Task: estimate the ML-r2SCAN+rVV10 result for Sc3Se (P-3m1).
Answer: quasi-static Q_LSPR (−ε1/ε2) at 633 nm 0.02

Q: What does ML-DFT-r2SCAN give for SrAg₇Mo₅ (Imm2)?
A: The quasi-static Q_LSPR (−ε1/ε2) at 633 nm is 0.13.

Task: estimate the ML-DFT-r2SCAN result for Ho₅Ni₂Bi (I4/mcm).
Answer: quasi-static Q_LSPR (−ε1/ε2) at 633 nm 0.13

Q: What does ML-DFT-r2SCAN give for LaCaMgFe (F4̄3m)?
A: The quasi-static Q_LSPR (−ε1/ε2) at 633 nm is 0.29.